Estimates, from a fitted model

In₂S₆SiTl₂ datasheet
ML-estimated energy gap (typ.): 2.97 eV